Estimated by a model fitted to DFT

At the estimated HSE06 level, a vacancy of Si next to interstitial Cl in 4H-SiC (P63mc) shows a binding energy with pair and constituents neutral of 5.77 eV.

According to surrogate HSE06, an extra, interstitial hydrogen atom next to a Ni_i interstitial in tungstenite (WS2) (P63/mmc) has a complex binding energy with E_F at the conduction band's bottom of 0.62 eV.

According to surrogate HSE06, B replacing a Si atom next to substitutional Y on the Si sublattice in beta-Si3N4 (P63/m) has a binding energy (positive if they attract) (Fermi level at the conduction band's bottom) of -0.23 eV.

According to ML-estimated HSE06, a nearest-neighbor pair of Si on the As site and a Re_Ga substitution in zinc-blende GaAs (F-43m) has a charge-conserving binding energy for Re_Ga(+2) + Si_As(-1) → Re_Ga–Si_As(+1) of 0.9 eV.

According to surrogate HSE06, Y on Be's site next to interstitial N in wurtzite BeO (P63mc) (remark: shallow levels aren't counted) has a +3/+2 level relative to the VBM of 0.49 eV.

At the estimated HSE06 level, the Ta_Sr-Li_i complex in tetragonal SrTiO3 shows a binding energy of the complex formed via Ta_Sr(+3) + Li_i(+1) → Ta_Sr–Li_i(+4) of 0.17 eV.

At the estimated HSE06 level, one S atom in place of a host Si atom and an extra F atom between lattice sites side by side in diamond cubic Si (Fd-3m) shows a stabilization energy of the pair in S_Si(0) + F_i(+1) → S_Si–F_i(+1) of 1.86 eV.

At the surrogate HSE06 level, one Zn atom in place of a host Ca atom in the first coordination shell of Zn on the Ca sublattice in CaF2 (Fm-3m) (remark: shallow levels aren't counted) shows a +2/+1 thermodynamic level (from VBM) of 0.89 eV.

At the ML-estimated HSE06 level, the Cu interstitial with a single Mg atom replacing Si as its nearest neighbour in quartz (SiO2) (P3221) shows an energy lowering upon pairing, Mg_Si(0) + Cu_i(+1) → Mg_Si–Cu_i(+1) of 2.98 eV.

According to estimated HSE06, the nearest-neighbour configuration of Ta substituting for Al and the B-on-Al substitution in α-Al2O3 (remark: shallow levels aren't counted) has a -2/-3 charge-state transition energy above the VBM of 7.8 eV.

At the ML-predicted HSE06 level, a Sc_Ga substitution beside In on the Ga site in zinc-blende GaP shows a binding energy (positive if they attract) (Fermi level at the valence band's top) of 0.01 eV.

According to ML-HSE06, the Li_i defect as a nearest neighbour of substitutional Sc on the Cd site in zinc-blende CdTe (F-43m) has a binding energy in the neutral charge state of -0.3 eV.